# A fitted model's guesses for real and hypothetical materials

compound	space group	system	theory	remark	result
Cu4Ag2Ge3Ru2Au	P1, triclinic	-	ML-r2SCAN	-	resistivity at 300 K 26.0 μΩ cm
Ni(001) on ZnF2(110)	-	-	ML-r2SCAN+rVV10	this method failed a lab check	work of separation 1.00 J/m²
Sc5PuIn4	C2/m, monoclinic	-	ML-r2SCAN+rVV10	-	predicted band gap 0.00 eV
copper peroxide	Pnnm, orthorhombic	-	ML-r2SCAN and HSE06	-	static dielectric constant 11.8
HgCd3S4	P-43m, cubic	In substituting for Hg	ML-r2SCAN+rVV10 with HSE06 band edges	further charges may be stable	transition level above valence band (+1/0) 1.64 eV
Mo7B2	P21/m, monoclinic	-	ML-r2SCAN	-	resistivity at 300 K 44.9 μΩ cm
GeH2Se	R3m, rhombohedral	-	ML-HSE06	-	predicted band gap 2.33 eV
La3Pd12Sn	P4/mmm, tetragonal	-	ML-r2SCAN	-	bulk modulus 127 GPa
U2ReC2	Pnma	-	ML-r2SCAN	-	shear modulus 88 GPa
Li2ZnNi (331) surface	F-43m, cubic	-	ML-r2SCAN	-	surface energy 0.98 J/m2
BaMnSnS4	Fdd2	-	ML-r2SCAN	-	hole mass 9.7 m_e
Li2Cd4O5	Pnnm	-	ML-r2SCAN	-	bulk modulus 106 GPa
SrSiTeMo2O11	P-1	(-223) surface	ML-r2SCAN	-	ionization potential 7.45 eV
BaAc2O4	Pnma	(101) surface	ML-r2SCAN	-	ionization potential 4.00 eV
amorphous Sn0.35Ga0.34In0.31O1.67	-	-	ML-r2SCAN+rVV10	a learned potential made the glass	formation energy -1.84 eV/atom
KAg3Se2	C2/m, monoclinic	neutral vacancy on the Se sublattice, Se-rich conditions	ML-HSE06	-	formation energy 1.78 eV